These calculated values have been blurred a little, so none is exact.

Turning to an oxygen–zirconium divacancy (V_O–V_Zr) in m-ZrO2, the approximate r²SCAN lowest energy found at a separation of 4.31 Å relative to the nearest-neighbor pair (charge state -2) amounts to about 1.8 eV.
For hexagonal MoS2(0001) covered by InGaO3(0001), the barrier height for electrons going from the substrate to the film expected from approximate r²SCAN+rVV10 with HSE06 band edges is about -1.79 eV.
Question: For Cu on Zn's site next to N on O's site in wurtzite ZnO (P63mc), what is the complex binding energy for neutral defects (isolated defects minus complex) in approximate HSE06? Answer: 0.15 eV.
The maximum saddle-point energy of jumps in which the solute moves for vacancy-mediated carbon diffusion on the oxygen sublattice in ZnO (P63mc, hexagonal, wurtzite, neutral), according to approximate r²SCAN, is about 0.48 eV.
With the approximate r²SCAN functional, the E_a for diffusion for vacancy-mediated niobium diffusion on the rhodium sublattice in Rh (Fm-3m, cubic, fcc) works out to about 3.3 eV.
Note that the approximate PBE0 E(+/0) - E_VBM for the hafnium–sulfur complex (Hf_Si–S_O) in low quartz (SiO2) is 2.8 eV.
With the approximate HSE06 functional, the metastable E_CBM - E(-/2-) for the germanium–silicon complex (Ge_La–Si_La) in A-La2O3 works out to about 0.80 eV.
Approximate r²SCAN energy required to form a vacancy for vacancy-mediated zirconium diffusion on the aluminum sublattice in Al (Fm-3m, cubic, fcc): about 0.48 eV.
The approximate HSE06 transfer energy from bulk Si to bulk Ge for the Ge/Si(001) heterostructure with an interfacial Ge or Si atom replaced by S (1.69×10¹⁴ per cm²) is about 0.10 eV.
Within the approximate r²SCAN with HSE06 band edges approximation, the hole injection barrier for a GdSi contact to c-BN(110) (remark: this method failed its lab check; 4f levels left out) takes the value 3.5 eV.
The entry for Mn_i diffusion in ZnS (F-43m, cubic, zinc-blende, +2 charge state, unpaired electrons: 5) records the approximate HSE06 three-dimensional migration energy as about 0.82 eV.
The approximate r²SCAN data give the E(0/-) - E_VBM for an aluminum vacancy (V_Al) in θ-Al2O3 (C2/m, monoclinic) as 0.71 eV.
If you need the change in the band offsets of In0.5Al0.5P relative to In0.5Ga0.5P for As_P at the In0.5Al0.5P/In0.5Ga0.5P(001) interface (1.55×10¹⁴ per cm²), approximate r²SCAN gives about 0.0 eV.
Property: unrelaxed work of adhesion; system: the amorphous HfO2–Ni3Fe interface (remark: a learned potential made the glass); approximate r²SCAN value: about 2.19 J/m^2.
Question: For monolayer ScOBr stacked on monolayer MgBr2 (remark: this method failed a lab check: barrier for holes), what is the barrier height for holes going from the bottom layer to the top layer in approximate r²SCAN+rVV10 with HSE06 band edges? Answer: about -0.10 eV.
For the calcium–gallium complex (Ca_Ga–Ga_i) in β-Ga2O3, we find the approximate HSE06 complex binding energy for Ca_Ga^{-} + Ga_i^{+} -> (Ca_Ga-Ga_i)^{0} (isolated defects minus complex) to be about 0.85 eV.
